Estimated by a model fitted to DFT

Compound & Method & Remark & Work of separation [J/m²] \\
\hline
iron carbide (110) [Pnma]/SiC$_2$N$_4$(111) [Pn$\bar{3}$m] junction & surrogate r2SCAN+rVV10 & this method failed a lab check: work of separation & 1.47 \\
Pm-3m LaPb3(110) on I4/mmm Pt2Si(100) & surrogate r2SCAN+rVV10 & - & 2.19 \\
Ir$_3$Ge$_7$(110) [Im$\bar{3}$m]/LaZn(110) [Pm$\bar{3}$m] junction & surrogate r2SCAN+rVV10 & - & 2.71 \\
CuAu(001) [P4/mmm]/RbErS$_2$(10$\bar{1}$4) [R$\bar{3}$m] junction & surrogate r2SCAN+rVV10 & this method failed a lab check: work of separation & 1.26 \\
SRO(010) [Pnma]/LaMg(100) [Pm$\bar{3}$m] junction & surrogate r2SCAN+rVV10 & - & 5.74 \\
yttrium disilicide (10$\bar{1}$0) [P6/mmm]/LaCd(111) [Pm$\bar{3}$m] junction & surrogate r2SCAN+rVV10 & - & 1.9 \\
dimolybdenum nitride (001) [I4$_1$/amd]/sodium hydride (100) [Fm$\bar{3}$m] junction & surrogate r2SCAN+rVV10 & this method failed a lab check: work of separation & 1.24 \\
HfMo$_2$(100) [Fd$\bar{3}$m]/beryllium diphosphide (110) [C2/c] junction & surrogate r2SCAN+rVV10 & this method failed a lab check: work of separation & 3.59 \\
copper dialuminide (110) [I4/mcm]/tungsten carbide (11$\bar{2}$0) [P$\bar{6}$m2] junction & surrogate r2SCAN+rVV10 & - & 3.64 \\
cerium(001) in contact with N-terminated tantalum nitride (0001) (tungsten carbide type) & surrogate r2SCAN+rVV10 & this method has passed no lab check, and failed one on pairs that react & 5.66 \\
P21/m ZrTe3(001) on Ia-3 La2O3(110) & surrogate r2SCAN+rVV10 & this method failed a lab check: work of separation & 0.63 \\
aluminum(111) [Fm$\bar{3}$m]/aluminum phosphide (110) [F$\bar{4}$3m] junction & surrogate r2SCAN+rVV10 & this method failed a lab check: work of separation & 0.96 \\